# Approximate values from a learned model for possibly hypothetical materials

Within ML-r²SCAN, tetragonal NaIr$_2$B$_2$ (space group I4/mmm, tetragonal) is found to have a 450 nm reflectance of 34 %. kesterite Cu$_2$BeSnSe$_4$ was studied in ML-r2SCAN+SOC, where its bandgap (r2SCAN, SOC included) equals 0.4 eV. Within ML-r²SCAN, WMo3B4 (space group Amm2) is found to have a 633 nm reflectance of 66 %. Within ML-r2SCAN shifted to the HSE06 gap, rhombohedral MoTeO$_6$ (space group R$\bar{3}$, rhombohedral) is found to have a lowest photon energy with direct absorption coefficient α$_{dir}$ ≥ 10 μm⁻¹ of 3.5 eV.